Estimates, from a fitted model

# ML-estimated bandgap [electron volts]; ML-estimated Debye characteristic temperature [kelvins]; ML-estimated bulk modulus [GPa]
MgGaAlTe4 | 2.0, 200, 31.4
K2Ga2Se5 | 2.2, 180, 21.1
orthorhombic BaScAuS3 (Cmcm) | 2.1, 250, 58
Nd4(GeSe4)3 | 1.5, 220, 50
Sr3WS6 | 2.0, 240, 48.3
Ba2As1.8Sb0.2S5 | 2.1, 220, 28.1
KGaC2O6 | 5.7, 460, 59
CsZn2B3S7 | 3.6, 250, 23.3
Sr9Yb2Si6S24 | 2.4, 280, 47.9
TlBi0.3Sb0.7S2 | 1.1, 170, 27.5
GdIn0.59Ga0.41Sb2S8 | 2.0, 230, 34.8
NaEuSe1.98S0.02 | 1.4, 210, 41.3
BaHgSi0.03Ge0.97Se4 | 2.5, 170, 30.1
CsAuS | 2.5, 100, 15.2
K0.03AlAg0.97O2 | 3.3, 460, 171
Y4AlSbS9 | 2.1, 310, 64
Al5Ge(BiSe3)4 | 1.2, 190, 31.0
KB3P2S0.08O9.92 | 7.3, 510, 44.2
Ce3Sb4Pt3 (I-43d) | 0.17, 240, 98
NaSmCdSe3 | 2.3, 200, 37.3
monoclinic Mn3S3O10 (P2_1) | 5.4, 420, 61
Sc0.1Ga0.9N | 3.5, 600, 185
orthorhombic Sr1.8Ca0.2TiO4 (Pnma) | 3.7, 490, 127
As3H12C15O7 | 3.4, 260, 11.8
Mg3(B25N4)2 | 2.8, 1200, 204
Ag4Si2HgS7 | 2.2, 200, 52
Ag0.2Na0.8InS2 | 2.5, 250, 44.3
CsNbS2O7 | 3.8, 260, 22.1
PbS0.92Se0.08 | 0.46, 190, 53
RbTe2O6 | 1.4, 340, 107
Sn0.3Ge0.7Se | 1.0, 200, 35.2
La5BAu2O12 | 2.7, 330, 121